Learned estimates of DFT results for possibly hypothetical materials (not calculations):

ML-r2SCAN on a learned potential's paths run on Sr3Bi(CN2)2F5 (P-1), Sr migration by the interstitial mechanism, charge: 2, path: the easiest finished: migration energy barrier = 0.90 eV
ML-r2SCAN on a learned potential's paths run on Ti2Zn7Ga3Br7 (Pm-3m, cubic), V_Br migration, path: the easiest finished: migration energy barrier = 0.91 eV
ML-r2SCAN on a learned potential's paths run on Ti8Si (P-3m1, trigonal), migration of the Si interstitial, path: the easiest finished: migration energy barrier = 1.09 eV
ML-r2SCAN on a learned potential's paths run on Ba3SiO (Pm-3m, cubic), migration of the O interstitial, ion charge: -2, path: the easiest finished: migration energy barrier = 0.57 eV
ML-r2SCAN on a learned potential's paths run on ZnCo3 (Pm-3m), Co migration by the vacancy mechanism, path: the easiest finished: migration energy barrier = 0.93 eV
ML-r2SCAN+rVV10 on a learned potential's paths run on MgSb2O5 (P-1, triclinic), migration of the Sb interstitial, ion charge: 2, path: the easiest finished: migration energy barrier = 0.77 eV
ML-r2SCAN on a learned potential's paths run on NaAlSe2 (I-42d, tetragonal), V_Na migration, ion charge: 1, path: the easiest finished: migration energy barrier = 0.23 eV
ML-HSE06 on a learned potential's paths run on ZnHgAsO4F (C2/c), F migration by the vacancy mechanism, charge: -1, path: the easiest finished: migration energy barrier = 0.94 eV